Task: estimate the ML-r2SCAN meta-GGA result for Mn3TiS6 (space group I-43d, cubic).
Answer: rms Fermi velocity 2.12 ×10⁵ m/s

Task: estimate the ML-r2SCAN meta-GGA result for Ti2Mn6Nb2VIr5 (space group Pm).
Answer: rms Fermi velocity 2.42 ×10⁵ m/s

Q: What does ML-r2SCAN+rVV10 give for Ta6Cu6SnS15 (space group P-3m1)?
A: The rms Fermi velocity is 3.21 ×10⁵ m/s.

Task: estimate the ML-r2SCAN meta-GGA result for Ti2Ta3Ir (space group P63/mmc, hexagonal).
Answer: rms Fermi velocity 3.35 ×10⁵ m/s

Q: What does ML-r2SCAN meta-GGA give for W3N2 (space group R-3m)?
A: The rms Fermi velocity is 6.45 ×10⁵ m/s.

Task: estimate the ML-r2SCAN meta-GGA result for Co2MnGa (space group Fm-3m, cubic).
Answer: rms Fermi velocity 2.85 ×10⁵ m/s

Q: What does ML-r2SCAN meta-GGA give for V2RhIr5 (space group Amm2, orthorhombic)?
A: The rms Fermi velocity is 5.39 ×10⁵ m/s.

Q: What does ML-r2SCAN meta-GGA give for ScIrH3 (space group Cmcm)?
A: The rms Fermi velocity is 5.70 ×10⁵ m/s.

Q: What does ML-r2SCAN+rVV10 give for Ba4Rh2CuZn (space group P-6m2)?
A: The rms Fermi velocity is 3.19 ×10⁵ m/s.

Q: What does ML-r2SCAN meta-GGA give for Mn4Fe2Al3 (space group P-3m1)?
A: The rms Fermi velocity is 3.89 ×10⁵ m/s.

Q: What does ML-r2SCAN meta-GGA give for Mg2GaAu4Pt (space group P-4m2, tetragonal)?
A: The rms Fermi velocity is 9.7 ×10⁵ m/s.

Task: estimate the ML-r2SCAN meta-GGA result for CaZrScIn2Ru (space group P4mm, tetragonal).
Answer: rms Fermi velocity 4.20 ×10⁵ m/s